ML estimates for possibly hypothetical materials (not first-principles results)

* La0.5Y0.5ScO3/KNbO3 on Ca0.5Pb0.5Zr0.5Ge0.5O3(001): an ML model of a dielectric-dependent hybrid with spin–orbit coupling (remark: this method failed a lab check) valence band discontinuity ΔEv (positive if higher in the first layer) -0.08 eV
* amorphous As37Si5Sb2S44Se12: an ML model of a learned potential mass density 3.20 g/cm³
* bilayer ZrTe3: ML-r2SCAN+rVV10 (remark: this method failed a lab check) ideal work of separation 0.376 J/m²
* ordered Mg0.5Zn0.5O (space group P3m1), Pd on the Mg site (PdMg), in the growth environment that most promotes this defect: ML-r2SCAN with HSE06 band edges (remark: further charges may be stable) midgap formation energy 1.85 eV
* Mg4P2O (space group I4/mmm): ML-r²SCAN electron band mass 0.31 m_e
* CrCo2Pt (space group P4/mmm): ML-r²SCAN predicted bandgap energy 0.00 eV
* HfPt3 on O-terminated diamond(001): ML-r²SCAN interface energy E_int -1.58 J/m²
* (112)-oriented Sr3La9P4C2 surface (space group Imm2): ML-r2SCAN+rVV10 workfunction 2.64 eV
* KSb0.25Ta0.75O3–LaLu0.5Sc0.5O3 heterointerface (substrate: NaNbO3(001)): an ML model of a dielectric-dependent hybrid with spin–orbit coupling (remark: this method failed a lab check) conduction band discontinuity ΔEc (positive if higher in the second layer) 2.89 eV
* Ho2S2(S2) (space group C2/m), (112) facet, from the bulk band edges: ML-r²SCAN (remark: 4f levels left out) ionization potential (IP) 5.59 eV
* Sr4P3 (space group Pbam): ML-r2SCAN+rVV10 heat of formation -1.30 eV atom⁻¹
* lithium sodalite (Li4Al3Si3O12Cl): ML-r²SCAN predicted bandgap energy 5.97 eV
* CeIn2Ga2BrO7 (space group C2/m), In-on-Ga antisite (InGa), in the growth environment that most promotes this defect: ML-r2SCAN with HSE06 band edges (remark: further charges may be stable) midgap formation energy 0.49 eV
* (10-11)-oriented Mg2Sb2S surface (space group R-3m): ML-r2SCAN+rVV10 surface formation energy 0.47 J/m²
* Cu2H11C8N3Cl2 (space group Pnma): ML-r2SCAN+rVV10 hole effective mass 6.4 m_e
* (100)-oriented Y5Sb4 surface (space group Cmce): an ML model of the study of adsorption in HSE06+D4 (starting from r2SCAN's structures) HSE06+D4 adsorption energy of oxygen -3.01 eV